Estimates from a network trained on simulations for materials that may not exist.

When Ni1 Tc2 in I4/mmm, No. 139 is calculated with ML-r2SCAN, the Young's modulus is 325 GPa.

When Ac3 Cu4 O1 in R-3m, No. 166 is calculated with ML-r2SCAN, the Young's modulus is 55 GPa.

We ran ML-r2SCAN+U on Mg15 Mn1 O16 in P21/c, No. 14 and found that its Young's modulus is 308 GPa.

When Ba1 Mn1 O1 Se1 in Cmc21, No. 36 is calculated with ML-r2SCAN, the Young's modulus is 61 GPa.